1. β-Ga2O3/β-AlInxGa1−xO3 (x = 0.25) heterojunction on a (010) β-Ga2O3 substrate: an ML model of a dielectric-dependent hybrid with spin–orbit coupling (remark: this method failed a lab check) electron barrier from the first layer into the second 0.6 eV
2. La2Pd6BAs in R-3m, No. 166, (01-18) slab: ML-r2SCAN work function 3.7 eV
3. Cr(AsO4)F in P-1, No. 2: ML-r²SCAN+U electron effective mass 2.7 electron masses
4. Rb3LaSb2O6 in P-3m1, No. 164: ML-r²SCAN+rVV10 predicted band gap 3.3 eV
5. interface between LaTe and 3C-SiC (100): ML-r2SCAN interface energy 1.8 J/m²
6. tin hafnium oxide (Sn3HfO8) in Immm, No. 71: ML-r2SCAN bulk modulus 211 GPa
7. NaGa2TePSe2O3 in Cm, No. 8: ML-r2SCAN electron effective mass 0.4 electron masses
8. SrAg2TeS2 in Pnma, temperature: 300: ML-r²SCAN+rVV10 mean lattice thermal conductivity with one isotope of each element at 300 K by the Boltzmann equation in r2SCAN 0.6 W/(m K)
9. GeS monolayer contacted by 1T-TaSe2: ML-r²SCAN+rVV10 with HSE06 band edges (remark: this method failed a lab check) electron barrier 1.8 eV
10. Na2BeSiSeS3 in Pc, No. 7, carriers: holes: ML-HSE06 with spin-orbit coupling where it matters, averaged at 300 K, over all directions mean hole mass in HSE06 1.2 mₑ
11. RaGa4O7 in Pnma, at 300 K: ML-r2SCAN isotopically pure lattice thermal conductivity 1.3 W/(m K)
12. B2P2O7F2 in P1, No. 1: ML-r2SCAN bulk modulus 32 GPa
13. Sc3InO6 in R-3, at 300 K: ML-r2SCAN isotopically pure lattice thermal conductivity 12 W/(m K)
14. Mg4Ga6O12Se in I-43m, No. 217: ML-r2SCAN electron effective mass 0.3 electron masses
15. BiOCl monolayer contacted by AuIn2 (111): ML-r²SCAN+rVV10 with HSE06 band edges (remark: this method failed a lab check) electron barrier -0.3 eV
16. YAu on BP(001): ML-r2SCAN interface energy 0.3 J/m²
17. In0.8125Al0.1875As/In0.875Ga0.125As on InAs0.5625P0.4375(110): ML-HSE06 with spin–orbit coupling (remark: this method failed a lab check) electron barrier from the first layer into the second -0.2 eV
18. BaCu2ThS4 in C2/m, (11-2) surface: ML-r2SCAN surface energy 0.4 J/m²
19. Ca8Tl10Cu5Sb7Pd4 in P1, No. 1: ML-r2SCAN predicted band gap 0.0 eV
20. lithium yttrium uranium selenide (Li3Y2USe6) in C2/m, No. 12, (201) slab: ML-r2SCAN adsorption energy of H by r2SCAN 0.4 eV
21. interface between Mg2Er and GaSb (100): ML-r²SCAN with HSE06 band edges (remark: this method failed a lab check; 4f levels left out) electron barrier 0.1 eV
22. zircon-type GdAsO4: ML-r2SCAN bulk modulus 136 GPa
23. In0.875Ga0.125As/In0.1875Ga0.8125Sb on GaAs(001): ML-HSE06 with spin–orbit coupling (remark: this method failed a lab check) electron barrier from the first layer into the second 0.6 eV
24. Ba0.5Pb0.5Hf0.25Ti0.75O3/K0.5Na0.5NbO3 on SrTiO3(001): an ML model of a dielectric-dependent hybrid with spin–orbit coupling (remark: this method failed a lab check) electron barrier from the first layer into the second -0.4 eV